Estimates from a network trained on simulations for known or invented materials (not calculations)

## tetragonal K₂Au₅O₉ in P4/mmm, tetragonal
ML-PBEsol results
bulk modulus: 65 GPa

## trigonal Mn₆Ga₃Ge in P3m1, trigonal
ML-r2SCAN results
bulk modulus: 80 GPa